Values estimated by a neural network (not calculations):

We ran ML-r2SCAN+rVV10 with HSE06 band edges on a P vacancy defect in InGa4As4P (space group R3m, No. 160) (in the growth that favours it most) (remark: further charges may be stable) and found that its defect formation enthalpy with the Fermi energy at midgap is 1.97 eV.